Provenance: each value below was estimated by a machine-learned model emulating the named method, and none was calculated or measured. Some random noise has been added.

With exchange and correlation described by estimated r2SCAN, the minimum segregation energy (interface minus semiconductor interior, at the most favourable site) for an extra Ru atom between lattice sites at the interface of Ge(111) with an overlayer of NiSi (remark: an idealized interface) is about -2.85 eV.
With the estimated r2SCAN functional, the best-site segregation energy for the PtAl2/Si(110) heterointerface hosting an extra Cr atom between lattice sites (remark: an idealized interface) works out to about -2.2 eV.
The segregation energy obtained with estimated r2SCAN for Na (bcc) on SiGe(001) with a single Sn atom replacing Si at the interface (remark: an idealized interface) is -0.8 eV.
Checked the estimated r2SCAN interfacial segregation energy (energy at the preferred interface site, taking the semiconductor interior as zero) for one Na atom in an interstitial position at the interface of Zr (hcp) on Ge(001) (remark: an idealized interface) and got -1.61 eV.
The value we adopt for the estimated r2SCAN segregation energy per dopant atom of a single Al atom replacing Si at the interface of Er5Si3 on Si(001) (remark: an idealized interface) is -1.08 eV.
The estimated r2SCAN functional places the best-site segregation energy (interface minus semiconductor interior) for a substitutional N atom at the interface of Na on Ge(111) (remark: an idealized interface) at -2.03 eV.
Checked the estimated r2SCAN dopant segregation energy (positive if the dopant prefers the semiconductor interior to every interface site) for the ZrGe/SiGe(110) heterointerface hosting C on a host lattice site (remark: an idealized interface) and got about -1.0 eV.
Estimated best-site segregation energy for interstitial Au at the plane of contact between HfGe and Si(110) (remark: an idealized interface) (estimated r2SCAN): -2.6 eV.
Our estimated r2SCAN estimate of the bulk-to-interface transfer energy (dopant energy at the best interface site minus that in the semiconductor) for an interface between V3Si and SiGe(110) containing a single Fe interstitial (remark: an idealized interface) is -2.5 eV.
With estimated r2SCAN, the dopant segregation energy (best interface site relative to the semiconductor interior, negative if the interface is preferred) for the Ni3Ge/Ge(001) interface with the Sc interstitial (remark: an idealized interface) is about -2.8 eV.
[estimated r2SCAN] The segregation energy (energy change on moving the dopant from inside the semiconductor to its most stable interface site) for an interstitial Sc atom at the interface of SiGe(110) with an overlayer of Ir2Si (remark: an idealized interface) is -2.4 eV.
